Ti₂Au₆Al (#136) was studied in ML-r²SCAN, where its maximum Drude plasma frequency equals 3.39 eV.

Zr5NbRh6 (Immm) was studied in ML-r²SCAN, where its maximum Drude plasma frequency equals 4.21 eV.

Ta₂Al₂GaFe₉B₆ (#31) was studied in ML-r²SCAN, where its maximum Drude plasma frequency equals 2.01 eV.

Within ML-r²SCAN, ZrY (#63) is found to have a maximum Drude plasma frequency of 3.61 eV.

Within ML-r²SCAN, BaIrCuZn (#160) is found to have a maximum Drude plasma frequency of 4.66 eV.

Within ML-r²SCAN, Y₂Fe₁₇ (#194) is found to have a maximum Drude plasma frequency of 3.34 eV.

Within ML-r²SCAN, Ni₆RuZn (#69) is found to have a maximum Drude plasma frequency of 4.50 eV.

Within ML-r²SCAN, Ni₉Zn₂Ga (#123) is found to have a maximum Drude plasma frequency of 4.88 eV.

Sc3Pt2CuAl3 (P-62m) was studied in ML-r²SCAN, where its maximum Drude plasma frequency equals 5.76 eV.

Sr3Ni2Sn3 (Cmcm) was studied in ML-r²SCAN, where its maximum Drude plasma frequency equals 3.89 eV.

Within ML-r²SCAN, TaCr₂Si₆ (#21) is found to have a maximum Drude plasma frequency of 1.55 eV.

Mg₅₆Mn₃CoAu₄ (#38) was studied in ML-r²SCAN, where its maximum Drude plasma frequency equals 4.19 eV.

Within ML-r2SCAN+rVV10, KYbSe₂ (#166) is found to have a maximum Drude plasma frequency of 1.33 eV.

Within ML-r²SCAN, Ba3La2Ga2Ni13Sn2 (Pm) is found to have a maximum Drude plasma frequency of 2.68 eV.

ordered Ba₀.₅Sr₀.₅Ca₂Si₂Ge₂ (#164) was studied in ML-r²SCAN, where its maximum Drude plasma frequency equals 3.12 eV.

Within ML-r²SCAN, CaNiAl₆ (#123) is found to have a maximum Drude plasma frequency of 5.49 eV.

Within ML-r²SCAN, HfCoIr2P2 (P1) is found to have a maximum Drude plasma frequency of 1.73 eV.

Bi₂Te₂₆Pt₅O (#11) was studied in ML-r2SCAN+rVV10, where its maximum Drude plasma frequency equals 2.80 eV.

Within ML-r2SCAN+rVV10, Cu₂As₂Se₅ (#12) is found to have a maximum Drude plasma frequency of 2.65 eV.

Within ML-r²SCAN, Mg3Zn5Pd4 (Cmmm) is found to have a maximum Drude plasma frequency of 6.35 eV.

Within ML-r²SCAN, Y₄Mo₂Al₃C₃ (#15) is found to have a maximum Drude plasma frequency of 2.87 eV.

Zr5BeRu6 (Immm) was studied in ML-r²SCAN, where its maximum Drude plasma frequency equals 4.86 eV.

CaLa₂Y₂Ru₂ (#8) was studied in ML-r²SCAN, where its maximum Drude plasma frequency equals 2.07 eV.

La₄Pd₂PtAg (#166) was studied in ML-r²SCAN, where its maximum Drude plasma frequency equals 4.38 eV.